Machine-learning estimates, not calculations

When Be2C(111) [Fm-3m] on CaSO4(001) [Cmcm] is calculated with ML-estimated r2SCAN+rVV10, the work of separation is 0.5 J/m².